Within ML-r2SCAN+rVV10, 1L-Bi$_{2}$Se$_{3}$ in contact with cadmium(0001) is found to have an unrelaxed separation energy per unit area of 0.49 J m⁻².
Within ML-HSE06, the monoclinic ZrMgCu$_{2}$O$_{4}$ (001) surface (space group P2/m) (from the bulk band edges) is found to have an ionization energy of 5.54 eV.
Within an ML model of a dielectric-dependent hybrid+SOC, LaSc0.25In0.75O3/BiScO3 on Ba0.5Ca0.5Hf0.75Ge0.25O3(001) (remark: this method failed a lab check) is found to have an E$_{c}$(second layer) - E$_{c}$(first layer) of -1.31 eV.
A H interstitial (H$_\text{i}$) in cubic In$_{4}$GeS$_{4}$ (space group Pa$\bar{3}$) was studied in an ML model of the study of a defect (r2SCAN, against HSE06's band edges) (remark: further charges may be stable), where its defect formation energy (DFE) with E$_{F}$ at the center of the band gap, under defect-favoring growth conditions equals 0.75 eV.